Estimated by a model fitted to DFT

At the surrogate r²SCAN+rVV10 level, a tetragonal CuAlTe2 (110)/cubic GeTe (110) stack shows a work of separation of 0.72 J/m².